Estimates for ideal, clean interfaces

Formula; Functional; Remark; Work of separation [J/m²]
Im-3m Li(110) on I4/mcm Zr2Ni(110); ML-r2SCAN+rVV10; -; 1.87
cubic Ta3Al2C(110)/bcc Na(110) interface; ML-r2SCAN+rVV10; -; 1.37
P-6m2 WC(10-10) on P63/mmc Ti(10-10); ML-r2SCAN+rVV10; -; 5.97
antifluorite Ir2P(111)/cubic SrF2(111) interface; ML-r2SCAN+rVV10; this method failed a lab check: work of separation; 0.49